# A fitted model's guesses (not first-principles results)

crystal  symmetry  case  theory  remark  charge-state transition level (+1/0) referenced to the VBM [eV]
LaScO3  Ibca  O vacancy  ML-r²SCAN with HSE06 band edges  further charges may be stable  4.1